Estimated by a model fitted to DFT

| Compound | Theory | Remark | Work of separation [J/m²] |
|---|---|---|---|
| Sr2TiO4(110) deposited on InN(11-20) | ML-r2SCAN+rVV10 | - | 1 |
| In(101) deposited on ZrB2(0001) | ML-r2SCAN+rVV10 | - | 3.32 |
| Si(100) deposited on GaP(111)A | ML-r2SCAN+rVV10 | - | 1.65 |
| Cu(111) deposited on CaWO4(101) | ML-r2SCAN+rVV10 | this method failed a lab check: work of separation | 0.67 |
| Pnma NiGe(101) on R-3m RbLuSe2(10-14) | ML-r2SCAN+rVV10 | this method failed a lab check: work of separation | 0.92 |
| bcc W(111) deposited on K(110) | ML-r2SCAN+rVV10 | - | 1.16 |
| Pt3Sn(111)/Ta2C(01−12) stack | ML-r2SCAN+rVV10 | this method has passed no lab check, and failed one on pairs that react | 3.95 |
| Bi4Se3(0001) deposited on Sn(110) | ML-r2SCAN+rVV10 | - | 0.54 |
| Ba2Nb5O9(001) deposited on VP(10-10) | ML-r2SCAN+rVV10 | - | 1.22 |
| ZrB12(110) deposited on NbP(103) | ML-r2SCAN+rVV10 | - | 2.7 |
| CuTe(001) deposited on Cu2CdSnTe4(001) | ML-r2SCAN+rVV10 | this method failed a lab check: work of separation | 0.27 |
| P6/mmm AlB2(0001) on P63mc AlN(0001)A | ML-r2SCAN+rVV10 | this method failed a lab check: work of separation | 3.6 |
| V(110) deposited on ScAlN2(110) [wurtzite (10-10)] | ML-r2SCAN+rVV10 | this method failed a lab check: work of separation | 2.78 |
| Au(001)/Sc-terminated ScB2(0001) stack | ML-r2SCAN+rVV10 | this method has passed no lab check, and failed one on pairs that react | 3.88 |
| Pb(111)/W-terminated WC(0001) stack | ML-r2SCAN+rVV10 | this method has passed no lab check, and failed one on pairs that react | 2.6 |
| ZrC(100) deposited on Nb2AlC(10-10) | ML-r2SCAN+rVV10 | - | 1.72 |
| Fm-3m CaF2(111) on Fm-3m CsH(100) | ML-r2SCAN+rVV10 | - | 0.26 |
| ZnGeAs2(110) deposited on MgSb2O6(001) | ML-r2SCAN+rVV10 | - | 1.32 |
| MgB2(10-11) deposited on Te2SO7(010) | ML-r2SCAN+rVV10 | this method failed a lab check: work of separation | 0.69 |
| V3B2(100) deposited on LaOCl(001) | ML-r2SCAN+rVV10 | this method failed a lab check: work of separation | 0.99 |
| Cr(110)/B-terminated MoB2(0001) stack | ML-r2SCAN+rVV10 | this method has passed no lab check, and failed one on pairs that react | 4.84 |
| Na(110) deposited on TmIn3(100) | ML-r2SCAN+rVV10 | - | 1.1 |
| Pm-3m Ni3Ge(100) on I-4 BAsO4(100) | ML-r2SCAN+rVV10 | this method failed a lab check: work of separation | 0.81 |
| TaAs(103) deposited on Rh(111) | ML-r2SCAN+rVV10 | - | 3.64 |